Estimated by a model fitted to DFT

According to surrogate DFT-r2SCAN, interstitial Ge diffusion in AlN (doubly positive) has a migration barrier of 1.05 eV. According to ML-DFT-r2SCAN, the Ni–vacancy pair moving on the Si sublattice in CoSi2 (Fm-3m, #225) (fluorite-type) has a migration barrier of 1.76 eV. According to ML-predicted DFT-r2SCAN, B migration by the interstitial mechanism in Si2N2O (Cmc21) (orthorhombic, charge 0) has a migration barrier of 1.79 eV. According to ML-predicted DFT-r2SCAN, interstitial vanadium diffusion in GeO2 (P42/mnm, #136) (rutile, net charge 0) has a migration barrier of 0.86 eV. At the ML-DFT-r2SCAN level, interstitial N diffusion in YOF (R-3m, #166) (rhombohedral, singly negative) shows a migration barrier of 1.4 eV. At the ML-DFT-r2SCAN level, interstitial vanadium diffusion in GaAs (net charge 0) shows a migration barrier of 1.15 eV. According to ML-DFT-HSE06, the N–vacancy pair moving on the C sublattice in SiC (P63mc, #186) (4H, triply positive) has a migration barrier of 4.49 eV. According to ML-estimated DFT-r2SCAN, interstitial I diffusion in Ga2O3 (C2/m, #12) (β-phase, singly negative) has a migration barrier of 0.83 eV.